Values estimated by a neural network for materials that may not exist:

NdNi4Si in Cmmm, #65
functional: ML-r2SCAN
ħω_p: 4.25 eV

BaLa5Ga3 in P-1, #2
functional: ML-r2SCAN
ħω_p: 1.57 eV

Pd9PtAl2 in P4/mmm, #123
functional: ML-r2SCAN
ħω_p: 3.85 eV

Y3AuN in Pnma, #62
functional: ML-r2SCAN
ħω_p: 2.32 eV